Compound  Space group  Case  Theory  Remark  Result
film of rutile ruthenium dioxide (100) on perovskite yttrium scandate (100), lattice match 2  -  -  ML-r2SCAN+rVV10  this method failed a lab check  separation work 2.44 J/m²
SrSeO3  P21/c  -  ML-r2SCAN+rVV10  -  mh* 5.0 m_0
HgSrSb2F10  P21  -  ML-r2SCAN+rVV10  -  formation enthalpy -2.72 eV/atom
Mn3Al2Si  C2/m  neutral Mn vacancy, Mn-rich  ML-r2SCAN  -  E_f 1.14 eV
BeAg2GeS4  P21/m  -  ML-r2SCAN  -  electronic contribution to the dielectric constant from r2SCAN 6.27
amorphous Nb72La28 oxide  -  -  ML-r2SCAN  a learned potential made the glass  εs 22.8
RhMoAs  Pnma  -  ML-r2SCAN  -  formation enthalpy -0.28 eV/atom
ErO2Li2Br  P21/m  (100) surface, from the bulk band edges  ML-r2SCAN+rVV10  4f levels left out  ionization potential (IP) 6.77 eV
amorphous S64Mg26Al10 oxide  -  -  ML-r2SCAN+rVV10  a learned potential made the glass  mass density ρm 2.81 g cm⁻³
TlB14H16O7  P-1  -  ML-r2SCAN+rVV10  -  mh* 8.2 m_0
Mg15Cd8ZnTe8S16  P1  -  ML-HSEsol  -  estimated energy band gap 2.75 eV
Mn5Si3/N-terminated diamond(110) Schottky junction  -  -  ML-r2SCAN with HSE06 band edges  this method failed a lab check  n-type barrier height 2.43 eV
Al impurity in Rh at T = 550 K  -  -  ML-r2SCAN  -  free energy of solute segregation to grain boundaries -0.18 eV
amorphous Al0.6Si0.4N1.13 on GaN  -  -  ML-r2SCAN with hybrid band edges  a learned potential made the glass; this method failed a lab check  conduction band discontinuity (Al0.6Si0.4N1.13 relative to GaN) 1.50 eV
bismuth(0001)/Sr-terminated SrVO3(001) (cubic perovskite structure) interface  -  -  ML-r2SCAN+rVV10  this method failed a lab check  ideal work of separation (W_sep) 0.57 J/m²
NiSr2Si3  Pmm2  (001) surface  ML-r2SCAN  -  WF 1.94 eV
TiBe2Ca2O6  Pm  -  ML-r2SCAN  -  G-modulus 72 GPa
amorphous silicon aluminum strontium oxide (Si0.64Al0.31Sr0.05O1.795)  -  -  ML-r2SCAN  a learned potential made the glass  formation energy per atom -2.99 eV/atom
amorphous SiO2/HfO2 stack with an oxide layer whose cations are 75% tungsten and 25% tin  -  -  ML-r2SCAN  a learned potential made the glass; this method failed a lab check; the HfO2 is largely crystalline  Vth change -0.245 V
amorphous As59Bi41 oxide  -  -  ML-r2SCAN+rVV10  a learned potential made the glass  mass density ρm 6.32 g cm⁻³
LaNdTeO2  P-1  O on Te's site  ML-DD-RSH-CAM  further charges may be stable; 4f levels left out  E(0/1-) - E_VBM 2.49 eV
Ir4CuGa5Nb2  P4/n  (001) surface  ML-r2SCAN  -  E_surf 1.54 J/m²
Sr6Cu7As9Pt12Au14  P21  (102) surface  ML-r2SCAN  -  E_surf 0.93 J/m²
NbAg2CsSe4  Ama2  H in an interstitial position (H_i), in the growth that favours it most  ML-r2SCAN+rVV10 with HSE06 band edges  further charges may be stable  formation energy (EF = Eg/2) 1.90 eV
ZnTe  P63mc  (11-20) surface  an ML model of the study of adsorption in HSE06 (starting from r2SCAN's structures)  -  CO adsorption energy (HSE06) -0.27 eV
KNbO3/Sr0.5Pb0.5Hf0.5Ti0.5O3 on CaZr0.75Ti0.25O3(001)  -  -  an ML model of a dielectric-dependent hybrid + SOC  this method failed a lab check  barrier height for electrons going from KNbO3 to Sr0.5Pb0.5Hf0.5Ti0.5O3 1.36 eV
trigonal tin disulfide (0001) covered by trigonal germanium dioxide (10-10)  -  -  ML-r2SCAN+rVV10 with HSE06 band edges  -  barrier height for holes going from GeO2 to SnS2 -2.20 eV
Mo3Cd16AlNb4  P-3m1  (01-12) surface  ML-r2SCAN  -  CH3 adsorption energy using the regularized-restored SCAN (r²SCAN) functional 0.25 eV
Si2P2C3S2Cl6  C222  -  ML-r2SCAN+rVV10  -  mh* 6.7 m_0
AgTmGeTe3  P3m1  -  ML-r2SCAN+rVV10  -  formation enthalpy -0.66 eV/atom
Ba3Ca3TeS3O6  P-1  -  ML-r2SCAN+rVV10  -  effective mass of electrons 0.73 m_0
InMnV6  P4/mmm  -  ML-r2SCAN  -  bulk elastic modulus 122 GPa